formula	functional	remark	static relative permittivity
a-Si-Te (49 at.% Te, balance Si)	ML-r2SCAN	a learned potential made the glass	11.8